ML-DFT-r2SCAN predicts that the (110) surface of LaCu2Si2 (Fddd) has a work function of 3.75 eV. ML-DFT-r2SCAN predicts that the (12-2) facet of DyFeNi₃Ga (P2/m, No. 10) has an adsorption energy of O by r2SCAN of -1.74 eV.